# Learned estimates of DFT results for materials that may not exist

When ScN(100)/LiZnP(110), fit 2 is calculated with ML-r2SCAN+rVV10 (remark: this method failed a lab check), the work of separation is 0.7 J/m².

We ran ML-r2SCAN+rVV10 with HSE06 band edges on NiSi2(110)/1L InSe (remark: this method failed a lab check) and found that its electron barrier height is 0.5 eV.

When RhPdAuBi [F-43m] is calculated with ML-DFT-r2SCAN, the formation energy per atom is 0.0 eV atom⁻¹.

When tin selenide [R3m] is calculated with ML-DFT-HSE06, the electronic dielectric constant is 25.

When KGdSe2 [R-3m] is calculated with ML-r2SCAN+rVV10, the predicted E_g is 2.3 eV.

We ran ML-DFT-HSE06 on Zn3CoMo2W4C2N3 [P-1] and found that its predicted E_g is 0.0 eV.

When a S vacancy defect (VS) in germanium disulfide [Pnma] (in the growth that favours it most) is calculated with ML-r2SCAN+rVV10 with HSE06 band edges (remark: further charges may be stable), the formation energy (E_F = E_g/2) is 1.0 eV.

When Cd(0001)/1L MoSSe (S side down) is calculated with ML-r2SCAN+rVV10, the work per unit area to rigidly separate the interface is 0.5 J/m².

When GeTeSe [P213] is calculated with ML-r2SCAN+rVV10, quasi-harmonic to first order, the average linear CTE at 300 K (r2SCAN) is 17 10⁻⁶/K.

We ran ML-r2SCAN+rVV10 on BaSm2PdO5 [Pnma] and found that its bulk modulus B is 132 GPa.

When a F vacancy defect (VF) in Sn2(BF4)F3 [P21/c] (in the growth that favours it most) is calculated with ML-r2SCAN+rVV10 with HSE06 band edges (remark: further charges may be stable), the formation energy (E_F = E_g/2) is 0.8 eV.

We ran ML-r2SCAN+rVV10 on HgI3 [R-3c] and found that its predicted E_g is 0.1 eV.

We ran ML-r2SCAN and r2SCAN+rVV10 on Be2CBr3F5 [C2] and found that its electronic dielectric constant is 2.4.

We ran ML-r2SCAN with HSE06 band edges on C on S's site in Co2Ge3S3 [R-3] (remark: further charges may be stable) and found that its acceptor level (0/−) above E_v is 0.1 eV.

We ran ML-r2SCAN with HSE06's shift on amorphous Mg53La47 oxide (remark: a learned potential made the glass; this method failed a lab check) and found that its predicted Tauc band gap is 5.0 eV.

We ran ML-DFT-r2SCAN on Na2PbS2 [P-3m1] (at 300 K) and found that its lattice thermal conductivity without isotope scattering is 1.2 W/mK.

We ran ML-r2SCAN+rVV10 on ScVO4(101)/RbLuSe2(10-14) (remark: this method failed a lab check) and found that its work of separation is 0.7 J/m².

When the (113) CsHf3Bi4C9 surface [P4/mmm] is calculated with ML-r2SCAN+rVV10, the vacuum work function is 3.5 eV.

We ran ML-HSE06 with spin–orbit coupling on an InGaP (In fraction 0.375)/Cd0.5Mg0.5S0.9375Te0.0625 heterostructure, coherently strained to (001)-oriented GaAs (remark: this method failed a lab check) and found that its valence band offset (In0.375Ga0.625P relative to Cd0.5Mg0.5S0.9375Te0.0625) is 0.9 eV.

When the (10-12) Sc5Si3 surface [P63/mcm] is calculated with ML-r2SCAN+rVV10, the vacuum work function is 3.7 eV.

We ran ML-DFT-HSE06 on Gd2BiTh2O3BrTe [Pm] and found that its predicted E_g is 0.3 eV.

We ran ML-DFT-r2SCAN on (Ga,Rb)O_x-inserted amorphous SiO2/HfO2 (inserted cations: 75% Ga, 25% Rb) (remark: a learned potential made the glass; this method failed a lab check; the HfO2 is largely crystalline) and found that its V_t shift is -0.56 V.

We ran ML-DFT-r2SCAN on the AgZn/AlGaN2(000-1) contact and found that its interface energy is 1.6 J/m².

We ran ML-DFT-r2SCAN on CsLaP4O12 [P21] (remark: without LO-TO splitting) and found that its maximum zone-center phonon frequency (no LO-TO splitting) is 1307 cm^-1.